ML estimates (not calculations).

Calculations on Y2Te3 (space group P42/nmc) with ML-r2SCAN shifted to the HSE06 gap yield a refractive index nc at 589 nm of 3.49. With ML-r2SCAN+rVV10, we obtain for CaCu₂SiTe₄ (space group I4̄2m, #121) a mean sound velocity vm of 1.74 km/s.